These calculated values have been blurred a little, so none is exact

Crystal	Space group	Case	Functional	Remark	Result
aluminum arsenide	-	C diffusing interstitially, charge state 0, unpaired electrons: 2	approximate DFT (r2SCAN)	The search reached its limit of time before it had tried every likely hop, so a lower path is likelier than usual; If the spin changes on the way, to 0 unpaired electrons, the barrier in r2SCAN could be as low as 0.93 eV; If the spin changes on the way, to 0 unpaired electrons, the barrier in HSE06 could be as low as 0.80 eV	barrier to long-range migration in three dimensions 1.41 eV
monoclinic ordered Hf₀.₅Zr₀.₅O₂	#7	Ga diffusing interstitially, ordered ferroelectric, charge state +1	approximate DFT (r2SCAN)	-	migration barrier Em in the [1 0 0] direction 1.78 eV